Machine-learning estimates, not calculations

Q: What does ML-estimated DFT-HSE06 give for a P atom occupying a Ge lattice site next to a Sc atom occupying a Ge lattice site (PGe–ScGe) in α-quartz GeO2 (P3_121) (remark: shallow levels aren't counted)?
A: The transition level below conduction band (+1/0) is 4.4 eV.

Task: estimate the ML-estimated DFT-HSE06 result for an Al atom occupying a Ga lattice site next to a Na atom occupying a Ga lattice site (AlGa–NaGa) in wurtzite GaN (remark: shallow levels aren't counted).
Answer: transition level below conduction band (+1/0) 3.08 eV

Q: What does surrogate DFT-HSE06 give for a Re atom occupying a Si lattice site next to a Sn atom occupying a Si lattice site (ReSi–SnSi) in quartz (SiO2) (P3_221) (remark: shallow levels aren't counted)?
A: The transition level below conduction band (+3/+2) is 7.15 eV.

Q: What does ML-DFT-HSE06 give for a Ga vacancy next to Cu at an interstitial site (V(Ga)–Cu(i)) in β-Ga2O3 (remark: shallow levels aren't counted)?
A: The transition level below conduction band (+1/0) is 3.03 eV.